ML-r2SCAN with HSE06 band edges predicts that barium incorporated on the strontium sublattice (BaSr) in Sr₃Mg₂Cu₂As₄ in P-3m1 (in the growth limit that most favours this defect) (remark: further charges may be stable) has a formation energy ΔEf with the Fermi level at the center of the bandgap of 0.2 eV.

an ML model of the study of a defect (r2SCAN, against HSE06's band edges, with one trapped carrier's self-interaction removed) predicts that gallium incorporated on the titanium sublattice (GaTi) in ordered Ba₀.₇₅Sr₀.₂₅TiO₃ in I4mm (remark: further charges may be stable) has a ΔHf of the defect at EF = E_VBM + Eg/2 in its most favorable growth limit of 0.0 eV.

ML-r2SCAN+rVV10 gives non-crystalline Zr-Nb-Bi-O (cation ratio Zr:Nb:Bi = 44:39:17) (remark: a learned potential made the glass) a mass density of 5.7 g cm⁻³.

ML-r2SCAN+rVV10 with HSE06 band edges gives monolayer WSe2 on TiC(100) (remark: this method failed a lab check) an n-type Schottky barrier height of 1.0 eV.

ML-r2SCAN with HSE06's shift gives non-crystalline Si-Zr-Mg-O (cation ratio Si:Zr:Mg = 55:35:10) (remark: a learned potential made the glass; this method failed a lab check) an estimated Tauc-plot optical bandgap of 5.7 eV.

ML-RPBE gives the (110) face of Cs₁₀Ti₃Ga₄B₃ in F-43m a RPBE ΔE_ads(*N) of -0.8 eV.

ML-DFT-r2SCAN gives CsK3P2O5 in Cm a hole effective mass of 3.2 m₀.

ML-DFT-HSE06 gives the (001) surface of KGdAc2O4I2 in P4/mmm (from the bulk band edges) an ionization energy of 6.1 eV.

ML-DFT-r2SCAN predicts that the neutral scandium vacancy (VSc) in Sc₂Si₂S₇ in P2₁/c (Sc-rich chemical potentials) has a defect formation enthalpy ΔHf of 8.2 eV.

an ML model of the study of adsorption in HSE06+D4 (starting from r2SCAN+rVV10's structures) predicts that the (001) face of GaNiAs₈Ru₂ in Cm has a ΔE_S* (HSE06+D4) of -0.6 eV.

ML-DFT-r2SCAN gives the (011) face of CaLaNiCu in Amm2 a surface formation energy of 0.8 J/m^2.

ML-DFT-r2SCAN predicts that amorphous Fe61W26Hf13 (remark: a learned potential made the glass) has a mass density of 12.4 g cm⁻³.

ML-r2SCAN+rVV10 with HSE06 band edges gives lithium incorporated on the cadmium sublattice (LiCd) in AgCd₂InS₄ in I-42m (in the growth limit that most favours this defect) (remark: further charges may be stable) a formation energy ΔEf with the Fermi level at the center of the bandgap of 0.4 eV.

ML-r2SCAN+U+rVV10 gives the (100) surface of MnIn7Cu7Sn7Se29 in P-1 an ionization energy of 5.5 eV.

ML-DFT-r2SCAN gives CaNb₂Ga₄ in I4/mmm an incompressibility of 109 GPa.

ML-DFT-r2SCAN gives Si2Y3Ca4 in C2/m a shear modulus G of 22 GPa.